# A fitted model's guesses for materials that may not exist

1. Cs2Sm2MgSCl8 (Pnma, no. 62): ML-r²SCAN formation energy -2.46 eV per atom
2. InGeTaO6 (Amm2): ML-r²SCAN (remark: without LO-TO splitting) highest zone-center phonon 836 cm⁻¹
3. SnS2 (P-3m1, no. 164), substitutional fluorine on the sulfur site (F_S), in the growth regime where the defect forms most readily: ML-r2SCAN+rVV10 with HSE06 band edges (remark: further charges may be stable) formation energy with Fermi level in mid gap 0.22 eV
4. Na2CeInS4 (P2/m, no. 10), sodium interstitial migration, path: the easiest: ML-r2SCAN on a learned potential's paths migration barrier 0.35 eV